ML estimates for real and hypothetical materials (not simulated directly)

formula & method & remark & result \\
\hline
In$_{0.5625}$Al$_{0.4375}$As$_{0.75}$Sb$_{0.25}$–Al$_{0.1875}$Ga$_{0.8125}$As$_{0.875}$P$_{0.125}$ heterointerface, pseudomorphic on GaAs$_{0.0625}$Sb$_{0.9375}$(001) & ML-HSE06+SOC & this method failed a lab check & E$_v$(In$_{0.5625}$Al$_{0.4375}$As$_{0.75}$Sb$_{0.25}$) - E$_v$(Al$_{0.1875}$Ga$_{0.8125}$As$_{0.875}$P$_{0.125}$) -0.18 eV \\
InAs/Al0.6875Ga0.3125As on Al0.625Ga0.375As0.1875Sb0.8125(001) & ML-HSE06+SOC & this method failed a lab check & E$_v$(InAs) - E$_v$(Al$_{0.6875}$Ga$_{0.3125}$As) 0.08 eV \\
GaAs$_{0.0625}$Sb$_{0.9375}$–CdSe heterointerface, pseudomorphic on InAs(001) & ML-HSE06+SOC & this method failed a lab check & E$_v$(GaAs$_{0.0625}$Sb$_{0.9375}$) - E$_v$(CdSe) 1.41 eV \\
AlP$_{0.25}$Sb$_{0.75}$–In$_{0.125}$Ga$_{0.875}$As$_{0.1875}$Sb$_{0.8125}$ heterointerface, pseudomorphic on In$_{0.625}$Al$_{0.375}$As(001) & ML-HSE06+SOC & this method failed a lab check & E$_v$(AlP$_{0.25}$Sb$_{0.75}$) - E$_v$(In$_{0.125}$Ga$_{0.875}$As$_{0.1875}$Sb$_{0.8125}$) -0.61 eV \\
Si$_{0.46875}$Ge$_{0.53125}$–Si$_{0.15625}$Ge$_{0.84375}$ heterointerface, pseudomorphic on Si$_{0.0625}$Ge$_{0.9375}$(001) & ML-HSE06+SOC & this method failed a lab check & E$_v$(Si$_{0.46875}$Ge$_{0.53125}$) - E$_v$(Si$_{0.15625}$Ge$_{0.84375}$) -0.17 eV \\
Al$_{0.375}$Ga$_{0.625}$As–In$_{0.8125}$Al$_{0.1875}$As$_{0.875}$Sb$_{0.125}$ heterointerface, pseudomorphic on In$_{0.875}$Al$_{0.125}$P(001) & ML-HSE06+SOC & this method failed a lab check & E$_v$(Al$_{0.375}$Ga$_{0.625}$As) - E$_v$(In$_{0.8125}$Al$_{0.1875}$As$_{0.875}$Sb$_{0.125}$) -0.30 eV \\
Zn$_{0.375}$Cd$_{0.625}$Se–In$_{0.25}$Ga$_{0.75}$Sb heterointerface, pseudomorphic on GaSb(001) & ML-HSE06+SOC & this method failed a lab check & E$_v$(Zn$_{0.375}$Cd$_{0.625}$Se) - E$_v$(In$_{0.25}$Ga$_{0.75}$Sb) -1.42 eV \\
InAs$_{0.625}$P$_{0.375}$–AlSb heterointerface, pseudomorphic on In$_{0.125}$Al$_{0.875}$Sb(001) & ML-HSE06+SOC & this method failed a lab check & E$_v$(InAs$_{0.625}$P$_{0.375}$) - E$_v$(AlSb) -0.15 eV \\
In$_{0.25}$Al$_{0.75}$As–Hg$_{0.125}$Zn$_{0.3125}$Mg$_{0.5625}$Se heterointerface, pseudomorphic on In$_{0.5625}$Al$_{0.4375}$As(001) & ML-HSE06+SOC & this method failed a lab check & E$_v$(In$_{0.25}$Al$_{0.75}$As) - E$_v$(Hg$_{0.125}$Zn$_{0.3125}$Mg$_{0.5625}$Se) 0.92 eV \\
AlAs$_{0.75}$Sb$_{0.25}$–Al$_{0.625}$Ga$_{0.375}$As$_{0.4375}$Sb$_{0.5625}$ heterointerface, pseudomorphic on InP(001) & ML-HSE06+SOC & this method failed a lab check & E$_v$(AlAs$_{0.75}$Sb$_{0.25}$) - E$_v$(Al$_{0.625}$Ga$_{0.375}$As$_{0.4375}$Sb$_{0.5625}$) -0.38 eV \\
GaAs0.25Sb0.75/Al0.875Ga0.125Sb on Al0.875Ga0.125Sb(001) & ML-HSE06+SOC & this method failed a lab check & E$_v$(GaAs$_{0.25}$Sb$_{0.75}$) - E$_v$(Al$_{0.875}$Ga$_{0.125}$Sb) 0.41 eV \\
InP–AlAs$_{0.375}$Sb$_{0.625}$ heterointerface, pseudomorphic on InAs(001) & ML-HSE06+SOC & this method failed a lab check & E$_v$(InP) - E$_v$(AlAs$_{0.375}$Sb$_{0.625}$) -0.34 eV \\
AlSb/AlAs0.3125Sb0.6875 on CdSe0.875Te0.125(001) & ML-HSE06+SOC & this method failed a lab check & E$_v$(AlSb) - E$_v$(AlAs$_{0.3125}$Sb$_{0.6875}$) 0.10 eV \\
In$_{0.625}$Al$_{0.375}$As–In$_{0.5}$Al$_{0.5}$As heterointerface, pseudomorphic on InP(001) & ML-HSE06+SOC & this method failed a lab check & E$_v$(In$_{0.625}$Al$_{0.375}$As) - E$_v$(In$_{0.5}$Al$_{0.5}$As) 0.11 eV \\
In$_{0.8125}$Ga$_{0.1875}$As$_{0.5625}$P$_{0.4375}$–In$_{0.5}$Al$_{0.5}$As$_{0.25}$P$_{0.75}$ heterointerface, pseudomorphic on InP(001) & ML-HSE06+SOC & this method failed a lab check & E$_v$(In$_{0.8125}$Ga$_{0.1875}$As$_{0.5625}$P$_{0.4375}$) - E$_v$(In$_{0.5}$Al$_{0.5}$As$_{0.25}$P$_{0.75}$) 0.30 eV \\
In$_{0.1875}$Al$_{0.3125}$Ga$_{0.5}$N–AlN heterointerface, pseudomorphic on GaN(0001) & ML-HSE06+SOC & this method failed a lab check & E$_v$(In$_{0.1875}$Al$_{0.3125}$Ga$_{0.5}$N) - E$_v$(AlN) 0.50 eV \\
In$_{0.875}$Ga$_{0.125}$As–Cd$_{0.375}$Mg$_{0.625}$S$_{0.4375}$Se$_{0.5625}$ heterointerface, pseudomorphic on Zn$_{0.375}$Cd$_{0.625}$Se(001) & ML-HSE06+SOC & this method failed a lab check & E$_v$(In$_{0.875}$Ga$_{0.125}$As) - E$_v$(Cd$_{0.375}$Mg$_{0.625}$S$_{0.4375}$Se$_{0.5625}$) 1.60 eV \\
GaAs–Hg$_{0.375}$Zn$_{0.1875}$Cd$_{0.3125}$Mg$_{0.125}$Se heterointerface, pseudomorphic on GaP(110) & ML-HSE06+SOC & this method failed a lab check & E$_v$(GaAs) - E$_v$(Hg$_{0.375}$Zn$_{0.1875}$Cd$_{0.3125}$Mg$_{0.125}$Se) 0.43 eV \\
Zn$_{0.1875}$Cd$_{0.8125}$Se–Cd$_{0.4375}$Mg$_{0.5625}$S heterointerface, pseudomorphic on In$_{0.3125}$Al$_{0.6875}$As$_{0.875}$P$_{0.125}$(001) & ML-HSE06+SOC & this method failed a lab check & E$_v$(Zn$_{0.1875}$Cd$_{0.8125}$Se) - E$_v$(Cd$_{0.4375}$Mg$_{0.5625}$S) 1.15 eV \\
Si$_{0.0625}$Ge$_{0.875}$Sn$_{0.0625}$–Si heterointerface, pseudomorphic on Ge(001) & ML-HSE06+SOC & this method failed a lab check & E$_v$(Si$_{0.0625}$Ge$_{0.875}$Sn$_{0.0625}$) - E$_v$(Si) 0.60 eV \\
In0.1875Al0.8125As0.0625Sb0.9375/In0.75Al0.0625Ga0.1875As0.375Sb0.625 on GaSb(001) & ML-HSE06+SOC & this method failed a lab check & E$_v$(In$_{0.1875}$Al$_{0.8125}$As$_{0.0625}$Sb$_{0.9375}$) - E$_v$(In$_{0.75}$Al$_{0.0625}$Ga$_{0.1875}$As$_{0.375}$Sb$_{0.625}$) -0.22 eV \\
In$_{0.1875}$Al$_{0.8125}$As–Zn$_{0.25}$Cd$_{0.1875}$Mg$_{0.5625}$Se heterointerface, pseudomorphic on InP(001) & ML-HSE06+SOC & this method failed a lab check & E$_v$(In$_{0.1875}$Al$_{0.8125}$As) - E$_v$(Zn$_{0.25}$Cd$_{0.1875}$Mg$_{0.5625}$Se) 1.11 eV \\
AlP/GaAs0.125P0.875 on GaAs(001) & ML-HSE06+SOC & this method failed a lab check & E$_v$(AlP) - E$_v$(GaAs$_{0.125}$P$_{0.875}$) -0.67 eV \\
In$_{0.3125}$Al$_{0.25}$Ga$_{0.4375}$As–In$_{0.6875}$Ga$_{0.3125}$As$_{0.5625}$P$_{0.4375}$ heterointerface, pseudomorphic on GaAs(001) & ML-HSE06+SOC & this method failed a lab check & E$_v$(In$_{0.3125}$Al$_{0.25}$Ga$_{0.4375}$As) - E$_v$(In$_{0.6875}$Ga$_{0.3125}$As$_{0.5625}$P$_{0.4375}$) 0.00 eV \\